Formula & Space group & Functional & Splitting between the lowest and second-lowest conduction bands [eV] \\
\hline
Ag1 Ca1 Se1 Te2 Y1 & Cmcm, orthorhombic & ML-r²SCAN+rVV10 & 0.17 \\
C10H10CsI3O5 & P-1, triclinic & ML-r²SCAN+rVV10 & 0.09 \\
K3Mg3I8Cl & P-62c & ML-r²SCAN+rVV10 & 0.43 \\
In21 Ni9 O46 Zn1 & Cc, monoclinic & ML-r²SCAN+U & 0.11 \\